Properties predicted by machine learning for possibly hypothetical materials (not calculations):

ML-DFT-r2SCAN run on tetragonal ScCr2Al10 in P4/nmm finished: atomisation energy per atom = 3.82 eV/atom
ML-DFT-r2SCAN run on rhombohedral Lu2Se in R-3m finished: atomisation energy per atom = 4.91 eV/atom
ML-r2SCAN+rVV10 run on cubic ZnCd2Bi2P4 in Fd-3m finished: atomisation energy per atom = 2.60 eV/atom
ML-DFT-r2SCAN run on rhombohedral TiZr3C3N in R3m finished: atomisation energy per atom = 7.44 eV/atom
ML-r2SCAN+rVV10 run on monoclinic NiPd2F15 in P2/m finished: atomisation energy per atom = 2.86 eV/atom
ML-r2SCAN+rVV10 run on monoclinic Sr2O(SeO4) in C2/m finished: atomisation energy per atom = 4.74 eV/atom
ML-DFT-r2SCAN run on Mg14CoCu in Amm2 finished: atomisation energy per atom = 1.94 eV/atom
ML-r2SCAN+rVV10 run on orthorhombic Rb3Tl4Br7 in Cmmm finished: atomisation energy per atom = 2.94 eV/atom
ML-DFT-r2SCAN run on monoclinic Al5Ga5Sb8P2 in P21 finished: atomisation energy per atom = 3.29 eV/atom
ML-r2SCAN+rVV10 run on triclinic B3As3O10 in P1 finished: atomisation energy per atom = 5.42 eV/atom
ML-r2SCAN+rVV10 run on rhombohedral KSn3SbTe5 in R3m finished: atomisation energy per atom = 3.03 eV/atom
ML-r2SCAN+rVV10 run on TlPb2Cl5 in P21/c finished: atomisation energy per atom = 3.30 eV/atom
ML-DFT-r2SCAN run on tetragonal CoHf2C2 in I4/mmm finished: atomisation energy per atom = 7.27 eV/atom
ML-r2SCAN+rVV10 run on monoclinic AuMo(AsO4)Cl2 in P21/c finished: atomisation energy per atom = 4.34 eV/atom
ML-r2SCAN+rVV10 run on orthorhombic OsSF5 in Pna21 finished: atomisation energy per atom = 3.96 eV/atom
ML-DFT-r2SCAN run on monoclinic Y2Ti2Al3Ni10Au in P2/m finished: atomisation energy per atom = 4.86 eV/atom
ML-r2SCAN+rVV10 run on hexagonal As4Bi3Se in P-6m2 finished: atomisation energy per atom = 2.74 eV/atom
ML-DFT-r2SCAN run on Hf7N9 in P-31m finished: atomisation energy per atom = 7.30 eV/atom
ML-DFT-r2SCAN run on tetragonal Sr2CuAuN in P4/mmm finished: atomisation energy per atom = 3.70 eV/atom
ML-r2SCAN+rVV10 run on Ca4FeNi2N5 in C2/m finished: atomisation energy per atom = 4.75 eV/atom
ML-r2SCAN+rVV10 run on orthorhombic CsCeMnTe3 in Cmcm finished: atomisation energy per atom = 4.03 eV/atom
ML-r2SCAN+rVV10 run on orthorhombic CsLiY4Se2 in Cmcm finished: atomisation energy per atom = 4.14 eV/atom
ML-DFT-r2SCAN run on Zn8Ga15BO32 in R-3m finished: atomisation energy per atom = 4.71 eV/atom
ML-DFT-r2SCAN run on rhombohedral RbNa(BH4)2 in R-3m finished: atomisation energy per atom = 3.12 eV/atom